Estimated by a model fitted to DFT

- baddeleyite-type HfO2, pair made of Mn incorporated on the Hf sublattice and the vanadium interstitial: estimated HSE06 (remark: shallow levels aren't counted) triple donor level (3+/2+) above Ev 0.68 eV
- alpha-Al2O3 (R-3c), F on O's site next to Te on O's site: estimated HSE06 binding energy of the complex (F_O⁺ + Te_O⁴⁺ ⇌ (F_O-Te_O)⁵⁺, positive means attraction) -0.85 eV
- 3C-SiC, diffusion of C-site Ta via C vacancies, neutral charge state: ML-r²SCAN migration barrier 5.43 eV
- AlN (P63mc), Sb migration by the interstitial mechanism, wurtzite, charge +5: ML-HSE06 migration barrier 3.21 eV
- HfZrO4 (Pc), pair made of Mg incorporated on the Zr sublattice and W incorporated on the Hf sublattice, alloy in an ordered configuration: ML-estimated HSE06 binding energy of the complex (Fermi level at the host's own trapped hole's level, positive means attraction) 0.1 eV
- diamond cubic Si, pair made of a substitutional Al dopant and the Cl interstitial: ML-estimated HSE06 binding energy of the complex (Al_Si⁻ + Cl_i⁺ ⇌ (Al_Si-Cl_i)⁰, positive means attraction) 1 eV
- α-quartz SiO2 (P3221), pair made of B incorporated on the Si sublattice and P incorporated on the O sublattice: ML-estimated HSE06 binding energy of the complex (B_Si⁺ + P_O³⁺ ⇌ (B_Si-P_O)⁴⁺, positive means attraction) 5.32 eV
- CaF2 (Fm-3m), S migration by the interstitial mechanism, fluorite-type, charge 0: ML-estimated r²SCAN migration barrier 0.64 eV
- wurtzite GaN (P63mc), pair made of F incorporated on the N sublattice and Hf incorporated on the Ga sublattice: ML-predicted HSE06 binding energy of the complex (F_N²⁺ + Hf_Ga⁺ ⇌ (F_N-Hf_Ga)³⁺, positive means attraction) -1.07 eV
- β-Si3N4 (P63/m), pair made of Ag incorporated on the Si sublattice and La incorporated on the Si sublattice: surrogate HSE06 binding energy of the complex (Ag_Si⁰ + La_Si⁰ ⇌ (Ag_Si-La_Si)⁰, positive means attraction) 1.03 eV
- zinc-blende GaAs (F-43m), pair made of Cu incorporated on the Ga sublattice and Mg incorporated on the Ga sublattice: ML-estimated HSE06 binding energy of the complex (Cu_Ga⁰ + Mg_Ga⁻ + h⁺ ⇌ (Cu_Ga-Mg_Ga)⁰, positive means attraction) 0.16 eV
- monoclinic ZrO2 (P21/c), Ba on Zr's site next to F on O's site: ML-estimated HSE06 binding energy of the complex (Ba_Zr⁰ + F_O⁺ ⇌ (Ba_Zr-F_O)⁺, positive means attraction) 0.61 eV